# Properties predicted by machine learning for materials that may not exist

[ML-r²SCAN+rVV10 with HSE06 band edges] interface between Co (0001) and Ta₂O₅ (110): electron barrier = 1.8 eV
[ML-r²SCAN+rVV10 with HSE06 band edges] interface between Os (0001) and Mg-terminated KMgF₃ (001): electron barrier = 5.1 eV
[ML-r²SCAN+rVV10 with HSE06 band edges] interface between Ag (001) and BaWO₄ (001): electron barrier = 1.9 eV
[ML-r²SCAN+rVV10 with HSE06 band edges] interface between Cd (0001) and LiF (110): electron barrier = 5.8 eV